Properties predicted by machine learning for real and hypothetical materials (not first-principles results).

NbAl2C3 [R3m]
functional: ML-r2SCAN+rVV10
formation energy: -0.08 eV per atom

junction between GaAs$_{0.625}$P$_{0.375}$ and GaAs$_{0.5625}$P$_{0.4375}$, coherently strained to (001)-oriented GaP
functional: ML-HSE06+SOC
remark: this method failed a lab check
electron barrier from GaAs$_{0.625}$P$_{0.375}$ into GaAs$_{0.5625}$P$_{0.4375}$: 0.00 eV

LuScMo2O9 [#2]
functional: ML-r2SCAN meta-GGA
hole effective mass: 10.7 m0

O impurity in Rh at T = 800 K
functional: ML-r2SCAN meta-GGA
ΔG$_{seg}$ at grain boundaries: -1.13 eV

C$_{10}$H$_{16}$Ag$_{2}$O$_{4}$N$_{4}$ [P4/nmm, No. 129]
functional: ML-r2SCAN+rVV10
compression modulus: 23.3 GPa

Sr$_{2}$PuLi$_{3}$O$_{6}$ [P4/mmm, No. 123]
functional: ML-PBEsol+U
static relative permittivity: 17.9

CsPbF$_{3}$(110)/CdF$_{2}$(110) junction
functional: ML-r2SCAN+rVV10 with HSE06 band edges
hole barrier from CsPbF$_{3}$ into CdF$_{2}$: 3.91 eV

Y12Sn3Al [P4/mmm]
functional: ML-r2SCAN meta-GGA
formation energy: -0.42 eV per atom

MoO$_{3}$(100) (molybdite type)–Ag(111) interface
functional: ML-r2SCAN+rVV10 with HSE06 band edges
n-SBH: 0.41 eV

VS$_{2}$–single-layer BiOBr interface
functional: ML-r2SCAN+rVV10
unrelaxed work of separation W$_{sep}$: 0.25 J m-2

Al0.5625Ga0.4375As/Al0.5Ga0.5As0.625Sb0.375 on InP(001)
functional: ML-HSE06+SOC
remark: this method failed a lab check
electron barrier from Al$_{0.5625}$Ga$_{0.4375}$As into Al$_{0.5}$Ga$_{0.5}$As$_{0.625}$Sb$_{0.375}$: 0.16 eV

a-ZrAlO$_{x}$ (Zr:Al = 59:41)
functional: ML-r2SCAN meta-GGA
remark: a learned potential made the glass
dielectric constant κ (static): 17.7

NbC(100)–single-layer TiS$_{3}$ interface
functional: ML-r2SCAN+rVV10
unrelaxed work of separation W$_{sep}$: 0.84 J m-2

Ba2InAlO5 [Pnma], (112) surface, from the bulk band edges
functional: ML-r2SCAN meta-GGA
valence band maximum below the vacuum level: 5.11 eV

amorphous Mg70B22Sr8 oxide
functional: ML-r2SCAN+rVV10
remark: a learned potential made the glass
Young's modulus: 102 GPa

junction between In$_{0.1875}$Ga$_{0.8125}$N and In$_{0.0625}$Al$_{0.5625}$Ga$_{0.375}$N, coherently strained to (0001)-oriented AlN
functional: ML-HSE06+SOC
remark: this method failed a lab check
hole barrier from In$_{0.1875}$Ga$_{0.8125}$N into In$_{0.0625}$Al$_{0.5625}$Ga$_{0.375}$N: 0.63 eV

a-ZrKPO$_{x}$ (Zr:K:P = 60:21:19)
functional: ML-r2SCAN meta-GGA
remark: a learned potential made the glass
dielectric constant κ (static): 14.0

palladium trichloride [R$\bar{3}$c, No. 167]
functional: ML-r2SCAN meta-GGA
estimated band gap: 0.00 eV

NiOs$_{2}$O$_{6}$ [P4$_{2}$/mnm, No. 136]
functional: ML-r2SCAN meta-GGA
shear modulus of elasticity: 96 GPa

In$_{3}$Ga$_{8}$Sn$_{3}$ (103) [Immm, No. 71]
functional: ML-RPBE
RPBE-calculated oxygen adsorption energy ΔE_O*: 0.07 eV

Ba$_{2}$SrMo$_{6}$O$_{12}$ (001) [P4/mmm, No. 123]
functional: ML-r2SCAN meta-GGA
surface energy per unit area: 1.13 J m-2

potassium hexafluorohafnate (10$\bar{1}$0) [P$\bar{3}$m1, No. 164], from the bulk band edges
functional: ML-r2SCAN meta-GGA
valence band maximum below the vacuum level: 7.95 eV

amorphous Ta70B23C7
functional: ML-r2SCAN meta-GGA
remark: a learned potential made the glass
mass density: 14.77 g/cc

Ca2Mo7O11 [C2/m]
functional: ML-r2SCAN+U
shear modulus of elasticity: 72 GPa